Properties predicted by machine learning for known or invented materials:

| Compound | Space group | Case | Theory | Remark | Result |
|---|---|---|---|---|---|
| InScY₂N | P4/mmm, #123 | - | ML-r²SCAN | - | plasma frequency 3.0 eV |
| Nb2Ge | I4/mmm | Ge and Nb on each other's sites, charge: 0 | ML-r²SCAN | - | energy to exchange two nearby atoms 3.1 eV |
| Al0.6875Ga0.3125As/In0.25Al0.75P on Si0.375Ge0.625(001) | - | - | ML-HSE06 with spin–orbit coupling | this method failed a lab check | electron barrier from the first layer into the second -0.3 eV |
| Mn₃SrSb₉As₃ | P1̄, #2 | - | ML-r2SCAN, quasi-harmonic to first order | - | mean linear thermal expansion at 300 K by r2SCAN 15 10⁻⁶/K |
| InZn₂Lu | C2/m, #12 | - | ML-r²SCAN | - | energy of formation -0.4 eV per atom |
| CdIn2SiAs4 | I-42m | - | ML-r2SCAN+rVV10 | - | mean linear thermal expansion at 300 K 5 ppm/K |
| NiReB | Pnma, #62 | - | ML-r2SCAN, from the Fermi surface | - | mean plasma frequency 2.6 eV |
| Hf₀.₅₇Y₀.₂₉Mg₀.₀₈Al₀.₀₆O₁.₇₄₅ glass | - | - | ML-r2SCAN with HSE06's shift | a learned potential made the glass; this method failed a lab check | predicted Tauc gap 5.6 eV |
| Fe(110)/single-layer WSi₂N₄ contact | - | - | ML-r2SCAN+rVV10 | - | unrelaxed work of separation 0.4 J/m² |
| Sn₅Sb | P6̄2m, #189 | - | ML-r²SCAN | - | energy of formation 0.1 eV per atom |
| Ti₂ZnBaN₄ | P6̄2c, #190 | - | ML-r²SCAN | - | predicted band gap 1.4 eV |
| InSb₀.₈₇₅P₀.₁₂₅–In₀.₄₃₇₅Al₀.₅₆₂₅As₀.₁₂₅Sb₀.₈₇₅ heterointerface, coherently strained to (001)-oriented InAs | - | - | ML-HSE06 with spin–orbit coupling | this method failed a lab check | electron barrier from the first layer into the second 0.6 eV |
| F4̄3m InSb(110)/R3m InGaZnO₄(112̄0) | - | - | ML-r2SCAN+rVV10 with HSE06 band edges | - | valence offset (film less substrate) 2.6 eV |
| Ga₀.₄₃₇₅Al₀.₅₆₂₅N–In₀.₀₆₂₅Al₀.₈₁₂₅Ga₀.₁₂₅N heterointerface, coherently strained to (101̄0)-oriented GaN | - | - | ML-HSE06 with spin–orbit coupling | this method failed a lab check | hole barrier from the first layer into the second 0.1 eV |
| Ni₃N/amorphous SiO₂ | - | - | ML-r²SCAN | a learned potential made the glass; this method failed a lab check | effective work function 4.4 eV |
| AlSiOxNy glass (Al:Si = 57:43, O:N = 70:30) | - | - | ML-r²SCAN | a learned potential made the glass | formation energy -2.4 eV/atom |
| VRb₂OF₅ | Imm2, #44 | - | ML-r2SCAN+U and HSE06 | - | static permittivity 5.7 |
| Th₂N₂Se | I4/mmm, #139 | - | ML-HSE | - | predicted band gap 2.6 eV |
| amorphous Si68N26Zr6 oxide | - | - | ML-r2SCAN+rVV10 | a learned potential made the glass | formation energy -2.7 eV/atom |
| Cr₄RbK₃Te₄O₂₄ | P1̄, #2 | - | ML-HSE | - | predicted band gap 2.7 eV |
| CoMnSi₄ | Cmce, #64 | - | ML-r²SCAN | without LO-TO splitting | top optical phonon 502 cm⁻¹ |
| non-crystalline Co₀.₇₁Ta₀.₁₈Ge₀.₁₁ | - | - | ML-r²SCAN | a learned potential made the glass | density 11.1 g/cm³ |
| Ibam SiS₂(010)/F4̄3m TiCoSb(110) | - | - | ML-r2SCAN+rVV10 with HSE06 band edges | - | valence offset (film less substrate) -1.9 eV |
| CrV₂TiH₄O₈ | Pmn2₁, #31 | - | ML-r²SCAN | - | electronic permittivity by r2SCAN 5.6 |
| Ga₈Sc₃LuC₄N₄O₄ | R3m, #160 | - | ML-HSE | - | predicted band gap 1.7 eV |
| FeSi₃ | Cmce, #64 | - | ML-r²SCAN | - | bulk modulus 164 GPa |
| LiLa3Mg2Ag3As6 | P31m | - | ML-r²SCAN | - | shear modulus 29 GPa |
| LiNb8O14 | Pbam | neutral O vacancy, O-rich | ML-r²SCAN | - | defect formation energy 5.1 eV |
| ZnCa₃Se₄ | I4̄2m, #121 | (001)-oriented surface | ML-r2SCAN+rVV10 | - | ionization potential 5.6 eV |
| WAl₃Sc₂ | F4̄3m, #216 | - | ML-r2SCAN, quasi-harmonic to first order | - | mean linear thermal expansion at 300 K by r2SCAN 9 10⁻⁶/K |
| Ti₀.₇Hf₀.₁₆La₀.₁₄O₁.₉₃ glass | - | - | ML-r2SCAN+rVV10 | a learned potential made the glass | formation energy -3.5 eV/atom |
| Cs2P3 | Fmmm | - | ML-DD-r2SCANH with spin-orbit coupling | - | predicted band gap 1.9 eV |